Machine-learning estimates, not calculations

- tetragonal Nb5Se4(110)/chalcopyrite CuBS2(110) junction: ML-r²SCAN+rVV10 (remark: this method failed a lab check: work of separation) work of separation W_sep 0.47 J/m²
- P63/mmc Sm(0001) on C2/m CuAl(10-1): ML-r²SCAN+rVV10 work of separation W_sep 2.79 J/m²
- trigonal Ag2F(10-10)/cubic TiW(100) [bcc (100)] junction: ML-r²SCAN+rVV10 work of separation W_sep 3.42 J/m²
- cubic V3Sb(110)/wolframite-type ZnWO4(010) junction: ML-r²SCAN+rVV10 (remark: this method failed a lab check: work of separation) work of separation W_sep 2.42 J/m²